Properties predicted by machine learning for real and hypothetical materials (not first-principles results).

- Ra2CaZnBi2O7 in #164: ML-PBE0 formation energy per atom -1.95 eV atom⁻¹
- BaCuLaTeSe2 in #63: ML-r2SCAN and r2SCAN+rVV10 static k value 13.6
- HgSiSe3 in #62, Se on the Hg site: ML-HSE06 (remark: further charges may be stable) (+/0) CTL above the VBM 0.43 eV
- P63/mmc Ti(10-10) grown on P42/nmc ZrO2(100): ML-r2SCAN+rVV10 (remark: this method failed a lab check) work of interfacial separation 2.80 J/m2
- Ni2Pd4CuAu in #123: ML-r2SCAN G-modulus 54 GPa
- Na2V3AsO11 in #2: ML-r2SCAN G-modulus 31.7 GPa
- K2Sr3Y2S2O13 in Immm, at 300 K: ML-r2SCAN phonon thermal conductivity of the isotopically pure crystal 1.87 W/mK
- LiSr4BiTe3 in #59, (031) surface plane: ML-r2SCAN surface energy per unit area 0.44 J/m2
- Zn2Fe2CuPt6 in #38, (110) surface plane: ML-BEEF-vdW, on RPBE's structures Cl adsorption energy (BEEF-vdW) -0.95 eV
- P2/c InTaO4(110) with a P21/c Ba2TiO4(10-1) overlayer: ML-r2SCAN+rVV10 with HSE06 band edges valence band offset E_v(Ba2TiO4) − E_v(InTaO4) 0.45 eV
- Ga0.8125In0.1875As/In0.125Al0.625Ga0.25As0.125P0.875 heterostructure (substrate: GaAs(001)): ML-HSE06 + SOC (remark: this method failed a lab check) conduction band offset E_c(In0.125Al0.625Ga0.25As0.125P0.875) − E_c(In0.1875Ga0.8125As) 0.16 eV
- ZnGeP2 in #122, P on the Zn site, in the growth that favours it most: ML-r2SCAN with HSE06 band edges (remark: further charges may be stable) defect formation energy with E_F halfway between the VBM and CBM 2.27 eV
- bilayer TiNBr: ML-r2SCAN+rVV10 (remark: this method failed a lab check) interlayer separation energy 0.245 J/m2
- V4GaC2P in #187, P–V antisite pair, charge: 0: ML-r2SCAN E_f (close antisite pair) 5.39 eV
- Mg3Ta6O11 in #164: ML-r2SCAN hole effective mass 1.90 m_e
- YSc3Se6 in #11, Mg on the Y site: ML-DD-RSH-CAM (remark: further charges may be stable) acceptor ionization energy (0/-) 0.00 eV